ML-r²SCAN+rVV10 with HSE06 band edges gives Zn on In's site in AgMg2InSe4 (space group Cm) (remark: further charges may be stable) a (−1/0) thermodynamic transition level above the valence band edge of 0.34 eV. ML-HSE06 hybrid DFT predicts that the point defect N_{i} in triclinic SrY2Sc8Zn2N12 (space group P1, triclinic) (remark: further charges may be stable) has a (−1/0) thermodynamic transition level above the valence band edge of 0.86 eV. ML-HSE06 hybrid DFT predicts that Mg on Ga's site in Ga2Se3 (space group Cc) (remark: further charges may be stable) has a (−1/0) thermodynamic transition level above the valence band edge of 0.35 eV. ML-r²SCAN with HSE06 band edges gives the point defect Si_{V} in tetragonal LaVO4 (space group I41/amd, tetragonal) (remark: further charges may be stable) a (−1/0) thermodynamic transition level above the valence band edge of 1.52 eV. ML-HSE06 hybrid DFT predicts that the point defect Zn_{Sc} in orthorhombic Y3ScO6 (space group Cmc21, orthorhombic) (remark: further charges may be stable) has a (−1/0) thermodynamic transition level above the valence band edge of 0.85 eV. ML-r²SCAN with HSE06 band edges gives the point defect Li_{Sr} in cubic SrF2 (space group Fm-3m, cubic) (remark: further charges may be stable) a (−1/0) thermodynamic transition level above the valence band edge of 2.56 eV. ML-r²SCAN with HSE06 band edges predicts that the point defect Si_{V} in tetragonal BiVO4 (space group I41/amd, tetragonal) (remark: further charges may be stable) has a (−1/0) thermodynamic transition level above the valence band edge of 0.50 eV. ML-r²SCAN+rVV10 with HSE06 band edges gives Cu on Mg's site in MgCd3Te4 (space group I-42m) (remark: further charges may be stable) a (−1/0) thermodynamic transition level above the valence band edge of 0.57 eV. ML-r²SCAN with HSE06 band edges gives Cu on Zn's site in ZnInAlO4 (space group Cmcm) (remark: further charges may be stable) a (−1/0) thermodynamic transition level above the valence band edge of 3.06 eV. ML-r²SCAN with HSE06 band edges gives the point defect V_{H} in triclinic C10H16O4S2 (space group P-1, triclinic) (remark: further charges may be stable) a (−1/0) thermodynamic transition level above the valence band edge of 3.75 eV. ML-r²SCAN with HSE06 band edges predicts that the point defect Sn_{Sr} in orthorhombic SrSnAs2 (space group Fdd2, orthorhombic) (remark: further charges may be stable) has a (−1/0) thermodynamic transition level above the valence band edge of 1.18 eV. ML-r²SCAN with HSE06 band edges gives the point defect Rh_{Mo} in orthorhombic Dy6CdMo9C4O40 (space group Pba2, orthorhombic) (remark: further charges may be stable; 4f levels left out) a (−1/0) thermodynamic transition level above the valence band edge of 1.57 eV. ML-HSE06 hybrid DFT gives the point defect Zn_{Ca} in triclinic CaAl2Si2O8 (space group P-1, triclinic) (remark: further charges may be stable) a (−1/0) thermodynamic transition level above the valence band edge of 5.76 eV. ML-DD-RSH-CAM gives the point defect Co_{Ta} in monoclinic YTaO4 (space group C2/c, monoclinic) (remark: further charges may be stable) a (−1/0) thermodynamic transition level above the valence band edge of 1.56 eV. ML-DD-RSH-CAM predicts that H vacancy in GaNH2 (space group P3m1) (remark: further charges may be stable) has a (−1/0) thermodynamic transition level above the valence band edge of 3.53 eV. ML-r²SCAN+rVV10 with HSE06 band edges gives the point defect N_{S} in monoclinic Zn2P2S6 (space group C2/m, monoclinic) (remark: further charges may be stable) a (−1/0) thermodynamic transition level above the valence band edge of 0.49 eV.